Estimates, from a fitted model

For each compound: ML-estimated C44 [GPa]; ML-estimated heat of formation [eV per atom]; ML-estimated volume per atom [Å³]; ML-estimated bulk modulus K [GPa]; ML-estimated Debye temperature [K]
ZnAg0.6Cu0.4 = 64 -0.07 14.58 108 240
SrSb$_3$ClF$_{16}$ = 13.2 -2.55 16.39 18.3 210
InC = 43.6 0.60 16.17 98 330
ScCoRu = 51 -0.41 14.91 167 340
CsMgF3 = 23.4 -3.56 16.58 44.4 320
Ca$_{0.75}$Mn$_{0.25}$H$_{0.24}$O$_2$ = 31.4 -2.28 12.76 71 410
HoPt = 51 -1.19 21.2 119 210
Cr$_2$RuTi = 107 -0.30 13.24 215 550
cubic copper(II) gallate (space group Fd$\bar{3}$m) = 87 -1.84 10.25 184 510
EuBe4Se3S2 = 37.1 -1.29 18.46 67 340
Li$_3$DyNbTlO$_6$ = 52 -2.61 12.07 92 380
ScSr = 18.4 0.01 38.1 23.7 210
K2BBr5 = 5.0 -1.37 31.7 11.1 130
Ba$_4$O$_{10}$Ru$_3$ = 42.1 -2.17 14.57 119 330
Al$_{0.744}$Ga$_{0.186}$B$_2$ = 53 -0.10 8.74 168 810
WPtP = 72 -0.37 14.32 258 290